A fitted model's guesses for materials that may not exist (not calculations).

| compound | space group | theory | in-plane (ab) hole effective mass [m_0] |
|---|---|---|---|
| NaMoCl6 | No. 84 | ML-r²SCAN+rVV10 | 7.8 |
| Fr2PdBr4I2 | No. 139 | ML-r²SCAN+rVV10 | 1.10 |
| Sn3Si2O7 | No. 167 | ML-r²SCAN | 2.21 |
| Rb2TlCa2F7 | No. 139 | ML-r²SCAN | 3.2 |
| BGaO3 | No. 127 | ML-r²SCAN | 1.85 |
| Rb15Ag3As4N2 | No. 158 | ML-r²SCAN+rVV10 | 5.2 |
| strontium perrhenate | No. 164 | ML-r²SCAN+rVV10 | 5.9 |
| GaBi3O6 | No. 148 | ML-r²SCAN | 1.86 |
| Al6In4Re3Si3Po10 | No. 102 | ML-r²SCAN+rVV10 | 0.72 |
| NiHfF6 | R-3 | ML-r²SCAN+U | 20.8 |
| CaSnAs2 | No. 122 | ML-r²SCAN+rVV10 | 0.83 |
| BaMoSbO6 | P312 | ML-r²SCAN+U | 3.7 |
| Li2SrZrF8 | I-4 | ML-r²SCAN | 23.1 |
| ScVTeO6 | No. 163 | ML-r²SCAN+U | 3.11 |
| Sr7ZnMn16F48 | P31m | ML-r²SCAN | 21.0 |
| RbLiUCl6 | No. 149 | ML-r²SCAN+U | 29.7 |
| Cs2Sr2BiAs | No. 99 | ML-r²SCAN+rVV10 | 1.40 |
| SrCdSbH | No. 129 | ML-r²SCAN | 0.313 |
| ordered Ba0.5Ca0.5Se | No. 141 | ML-r²SCAN+rVV10 | 0.81 |
| ordered Cd0.5Mg0.5S | No. 122 | ML-r²SCAN | 1.36 |
| CsAgF6 | No. 148 | ML-r²SCAN | 10.9 |
| Rb2Na4BiMo2F18 | No. 139 | ML-r²SCAN | 14.2 |
| NbOBr3 | P41 | ML-r²SCAN | 5.0 |
| Ba2MnHfO6 | No. 147 | ML-r²SCAN+U | 2.99 |